Estimates, from a fitted model

# ML-estimated fundamental band gap [electron-volts]; ML-estimated fusion temperature [K]; ML-estimated volume per atom [Å³]; ML-estimated Debye characteristic temperature [K]; ML-estimated highest phonon frequency [THz]
Al<sub>4</sub>Sb<sub>3</sub>As | 1.58, 1360, 27, 310, 10.7
LiSb<sub>2.33</sub>Bi<sub>0.67</sub>Cl<sub>2</sub>O<sub>4</sub> | 3.05, 880, 17.8, 240, 20.3